Surrogate-model predictions

{"formula": "zinc-blende SiC", "case": "nearest-neighbor pair of an O_C substitution and Cl substituting for C", "xc": "ML-HSE06", "binding energy for all-neutral constituents [eV]": 1.1}
{"formula": "monoclinic HfO2", "case": "nearest-neighbour pair of a vacant O site and the Mn-on-Hf substitution", "xc": "estimated HSE06", "binding energy in the neutral charge state [eV]": 4.77}